graphite/ML phosphorene contact / ML-r2SCAN+rVV10 with HSE06 band edges (remark: this method failed a lab check) / electron barrier height: 0.74 eV
monolayer WSi2N4 on HfN(100) / ML-r2SCAN+rVV10 with HSE06 band edges (remark: this method failed a lab check) / electron barrier height: -0.02 eV